Learned estimates of DFT results for known or invented materials (not first-principles results).

With ML-r2SCAN meta-GGA, we obtain for the (100) surface plane of Rh2CoAs (Amm2, orthorhombic) a surface energy of 1.53 J/m².
With ML-r2SCAN meta-GGA, we obtain for the (210) surface plane of Ta4AsRu (P4/mcc, tetragonal) a surface energy of 2.31 J/m².
Calculations on the (110) surface of HfNiGe2 (P4/nmm) with ML-r2SCAN meta-GGA yield a surface energy of 1.58 J/m².
With ML-r2SCAN meta-GGA, we obtain for the (10-10) surface plane of Sr12Y4O15 (P-6m2, hexagonal) a surface energy of 0.63 J/m².